Task: estimate the ML-r2SCAN result for Ca6PdIn2 (P4_2/mnm, No. 136).
Answer: ρ_calc 3.46 g cm⁻³

Task: estimate the ML-r2SCAN+U result for Ba16Ni15RuO48 (P1, No. 1).
Answer: ρ_calc 6.14 g cm⁻³

Task: estimate the ML-r2SCAN result for Sc4MgO3 (P-42c).
Answer: ρ_calc 3.47 g cm⁻³

Task: estimate the ML-r2SCAN result for K4BeZn3H12 (Aem2).
Answer: ρ_calc 2.09 g cm⁻³